# Machine-learning estimates for known or invented materials (not first-principles results)

(11-20)-oriented C2 Mn1 O6 Zn1 surface in No. 148
functional: ML-RPBE
E_ad of H using RPBE: 0.97 eV

AcH2At in P-3m1
functional: ML-r2SCAN+rVV10
hole eff. mass: 0.85 m0

ordered Na0.8K0.2F in No. 166
functional: ML-r2SCAN, quasi-harmonic to first order
α_V/3 at 300 K (r2SCAN): 31.9 ppm/°C

PbSn0.75Zr0.25O3/AgNbO3 heterojunction, (001) orientation, at the in-plane lattice constant of LaScO3
functional: an ML model of a dielectric-dependent hybrid + SOC
remark: this method failed a lab check
VBM of PbZr0.25Sn0.75O3 relative to AgNbO3: -0.23 eV

(100)-oriented Ca2 Ga2 O2 Se3 surface in No. 62, from the bulk band edges
functional: ML-HSE
E_vac − E_VBM: 5.54 eV

As2 Br4 Cd1 Hg4 in No. 15
functional: ML-r²SCAN
ion-clamped dielectric constant: 6.32

AgSc(SeO4)2 in C2/m
functional: ML-r²SCAN
hole eff. mass: 6.6 m0

Ta2Si (ditantalum silicide) in No. 140, (001) slab
functional: ML-r2SCAN+rVV10
surface energy σ: 3.08 J/m2

ScSb3O6(PO4)2 in R-3m
functional: ML-HSE
predicted band gap: 4.53 eV

I4/mcm Cr5B3(001) on P42/mnm MoO2(100), fit 2
functional: ML-r2SCAN+rVV10
remark: this method failed a lab check
work of separation per unit area: 3.91 J/m2

C8H6BCl2Ru in No. 2
functional: ML-r2SCAN+rVV10
formation energy from the elements: -0.15 eV per atom

Bi (0001) deposited on fluorite-structured BaF2 (111)
functional: ML-r2SCAN+rVV10 with HSE06 band edges
Schottky barrier height for electrons: 3.86 eV